Estimates, from a fitted model

For each compound: ML-estimated bulk modulus [GPa]; ML-estimated melting temperature [K]; ML-estimated Young's modulus [GPa]; ML-estimated atomic volume Ω [Å³]
ScGaO₃ is 197 2205 237 10.99
KScH₄C₄O₁₀ is 25.4 723 37.0 11.66
TbTeF is 64 1719 83 22.2
Mg₀.₁Mn₀.₉Cr₂O₄ is 199 2320 181 10.69
Sn₄Pb₃S₇ is 38.9 1069 53 25.1
Ba₂HgGe₂O₇ is 77 1455 80 16.86
Y₃Fe₂O₇ is 148 2105 165 12.89
CePt₂.₉₉Rh₀.₀₁B is 157 1757 166 16.03